# Values estimated by a neural network for known or invented materials (not calculations)

ML-r2SCAN gives a Nb₃Lu/SiO₂ gate stack (remark: a learned potential made the glass) a work of adhesion W_ad for rigid separation of 2.76 J/m2.
ML-r2SCAN gives a Hf₃Pd/Al₂O₃ gate stack, interfacial oxygen 4.5 nm⁻² (remark: a learned potential made the glass) a work of adhesion W_ad for rigid separation of 3.19 J/m2.
ML-r2SCAN predicts that largely disordered Ba3Ir on amorphous ZrO2 (remark: a learned potential made the glass) has a work of adhesion W_ad for rigid separation of 3.02 J/m2.
ML-r2SCAN predicts that GaW on amorphous Al2O3 (remark: a learned potential made the glass) has a work of adhesion W_ad for rigid separation of 0.70 J/m2.
ML-r2SCAN gives crystalline Nb3AlN4 on amorphous HfO2 (remark: a learned potential made the glass) a work of adhesion W_ad for rigid separation of 2.37 J/m2.
ML-r2SCAN gives a crystalline MoTaC₂/HfSiO₄ gate stack (remark: a learned potential made the glass) a work of adhesion W_ad for rigid separation of 1.02 J/m2.
ML-r2SCAN predicts that a Be₃Co/HfO₂ gate stack (remark: a learned potential made the glass) has a work of adhesion W_ad for rigid separation of 3.38 J/m2.
ML-r2SCAN predicts that a crystalline Mo₃Ni/HfO₂ gate stack (remark: a learned potential made the glass) has a work of adhesion W_ad for rigid separation of 2.61 J/m2.